Surrogate-model predictions

Task: estimate the ML-predicted HSE06 result for B in place of one Hf atom next to Sn on the Hf site in monoclinic HfO2 (remark: shallow levels aren't counted).
Answer: energy of the 0/-1 transition below the conduction band bottom 4.7 eV

Q: What does estimated r2SCAN give for Co in interstitial configuration carrying total charge +1 in SiC [F-43m] (3C)?
A: The migration barrier is 2.46 eV.

Q: What does surrogate HSE06 give for the V_N-V_N pair in wurtzite AlN (remark: shallow levels aren't counted)?
A: The (+1/0) level measured from the valence band maximum is 3.74 eV.

Q: What does ML-HSE06 give for the nearest-neighbour pair of the Ca-on-Al substitution and a single Cd atom replacing Al in alpha-Al2O3 (remark: shallow levels aren't counted)?
A: The charge transition level (-1/-2) below the conduction band minimum is 6.28 eV.